Output of a DFT surrogate (not calculations).

## Li7Mg2P3H6O16 (space group Pna21, no. 33)
ML-DFT-HSE06 results
electronic polarisability: 23 Å³ per formula unit

## ZnInSeS (space group Cc, no. 9)
ML-DFT-HSE06 results
electronic polarisability: 16 Å³ per formula unit

## La2ScMn2Co3O12 (space group P-3m1, no. 164)
ML-DFT-HSE06 results
electronic polarisability: 37 Å³ per formula unit

## Hf2Nb3SnO9 (space group Pc)
ML-DFT-HSE06 results
electronic polarisability: 32 Å³ per formula unit

## Cr3Fe2NiAg6O12 (space group P-3m1, no. 164)
ML-DFT-HSE06 results
electronic polarisability: 42 Å³ per formula unit

## Ra2PtTiO6 (space group I4/m, no. 87)
ML-DFT-HSE06 results
electronic polarisability: 21 Å³ per formula unit

## HoMnO3 (holmium manganite) (space group C2/c, no. 15)
ML-r²SCAN+U and PBEsol+U results
electronic polarisability: 8 Å³ per formula unit

## CaCdSi2Sb4 (space group I-4, no. 82)
ML-DFT-r2SCAN results
electronic polarisability: 45 Å³ per formula unit

## Sc2MgS4 (space group Fd-3m)
ML-DFT-HSE06 results
electronic polarisability: 22 Å³ per formula unit

## Ba6Y3Cd2Ru3O20 (space group Fm-3m, no. 225)
ML-DFT-HSE06 results
electronic polarisability: 53 Å³ per formula unit

## Na2BeF4 (sodium fluoroberyllate) (space group R-3, no. 148)
ML-DFT-HSE06 results
electronic polarisability: 4.3 Å³ per formula unit

## Ba6Ta2Fe3WO18 (space group P-1)
ML-DFT-HSE06 results
electronic polarisability: 55 Å³ per formula unit